A fitted model's guesses for possibly hypothetical materials.

1. amorphous Al0.7Ti0.3O1.2N0.3 on GaN: ML-r2SCAN with hybrid band edges (remark: a learned potential made the glass; this method failed a lab check) conduction band offset (CBO, Al0.7Ti0.3O1.2N0.3 minus GaN) 1.26 eV
2. Al0.7Tm0.3O1.5/Ga2AsSb heterojunction: ML-r2SCAN with hybrid band edges (remark: a learned potential made the glass; this method failed a lab check; 4f levels left out) conduction band offset (CBO, Al0.7Tm0.3O1.5 minus Ga2AsSb) 2.64 eV